Properties predicted by machine learning for real and hypothetical materials.

When the (0001) facet of scandium bismuth selenide (Sc2BiSe) in #166 is calculated with ML-r²SCAN, the electron work function is 4.3 eV.
When the Cr3Rh–Al2O3 interface is calculated with ML-r²SCAN (remark: a learned potential made the glass; this method failed a lab check), the effective work function of the metal on the dielectric is 4.3 eV.
We ran ML-r²SCAN on a neutral O vacancy defect in KBa3Pb4Ir4Ta4O24 in #215 (O-rich) and found that its formation energy E_f is 3.4 eV.
When scandium thorium selenide (ScTh4Se8) in #166 is calculated with ML-r²SCAN, the bulk modulus is 48 GPa.
When BaB2Te2S6 in #2 is calculated with ML-r2SCAN+rVV10, the electron band mass is 1.0 m_e.
When a-Y-B-Bi-O (cation ratio Y:B:Bi = 83:11:6) is calculated with ML-r2SCAN+rVV10 (remark: a learned potential made the glass), the density is 5.3 g cm⁻³.
When cubic Li2AgSb(110)/cubic Ir(100), coincidence cell 3 is calculated with ML-r2SCAN+rVV10 (remark: this method failed a lab check), the ideal work of separation is 3.1 J m⁻².
We ran ML-r²SCAN on erbium dititanate in #14 and found that its lattice contribution to the thermal conductivity at room temperature (directional average, single isotope per element, r2SCAN + BTE) is 5 W/m·K.
We ran ML-r²SCAN on CaGeBiTe5Pb in P3m1 and found that its Drude plasma frequency is 2.0 eV.
We ran ML-r2SCAN+rVV10 on BaGaAs in P3m1 (at 300 K) and found that its isotopically pure lattice thermal conductivity is 5 W/m·K.
We ran ML-r2SCAN+rVV10 on amorphous In51C25Si24 oxide (remark: a learned potential made the glass) and found that its formation energy per atom is -2.2 eV per atom.
When the (100) facet of cesium nickel sulfide (Cs4Ni9S9) in #2 (from the bulk band edges) is calculated with ML-HSE, the ionization energy is 3.9 eV.
When hexagonal MgB2(10-11)/tetragonal PtS(100), coincidence cell 2 is calculated with ML-r2SCAN+rVV10 (remark: this method failed a lab check), the ideal work of separation is 2.5 J m⁻².
We ran an ML model of a dielectric-dependent hybrid + spin-orbit coupling on the SrSn0.75Ti0.25O3/PbTiO3 heterojunction, strained to SrSn0.75Ti0.25O3 (001) (remark: this method failed a lab check) and found that its conduction band offset ΔEc (positive if lower in SrSn0.75Ti0.25O3) is -1.3 eV.
We ran ML-r2SCAN+rVV10 with HSE06 band edges on monolayer PtSe2 on Ti(0001) (remark: this method failed a lab check) and found that its n-type Schottky barrier is 1.5 eV.
We ran ML-r²SCAN on nitrate of potash in #144 and found that its electron band mass is 6 m_e.